Learned estimates of DFT results for possibly hypothetical materials:

[ML-r²SCAN+rVV10] double-layer AgNH3Te (remark: this method failed a lab check): work of adhesion (Wad) = 0.363 J/m2